Surrogate-model predictions

ML-HSE06 run on 4H-SiC in P63mc, I on C's site next to O on C's site (remark: shallow levels aren't counted) finished: transition level above valence band (+2/+1) = 1.94 eV
ML-estimated HSE06 run on β-Si3N4 in P63/m, potassium–oxygen defect pair (KSi–ON) finished: binding energy (positive if they attract) (between neutral defects) = 5.61 eV